# Machine-learning estimates for possibly hypothetical materials (not calculations)

We ran ML-r2SCAN+rVV10 on amorphous In67Nb18P15 oxide (remark: a learned potential made the glass) and found that its density is 5.8 g/cm³.